Surrogate-model predictions

We ran surrogate HSE06 on a Cl atom at an interstitial site beside Ti in place of one Ge atom in quartz-type GeO2 and found that its complex binding energy for total charge -1 is 0.7 eV.